Neural-network predictions

1. orthorhombic Ni₄Pd₄La₃ in Immm, no. 71: ML-DFT (r2SCAN) absorption of a small sphere in water (400 to 700 nm) 14.5 μm²/μm³
2. tetragonal MnPt₂ULa in I4̄m2, no. 119: ML-DFT (r2SCAN) absorption of a small sphere in water (400 to 700 nm) 16.4 μm²/μm³
3. tetragonal Sc₄Ge₂Sb in I4̄2d, no. 122: ML-DFT (r2SCAN) absorption of a small sphere in water (400 to 700 nm) 14.4 μm²/μm³
4. orthorhombic Pt₅Sn in Cmmm, no. 65: ML-DFT (r2SCAN) absorption of a small sphere in water (400 to 700 nm) 12.9 μm²/μm³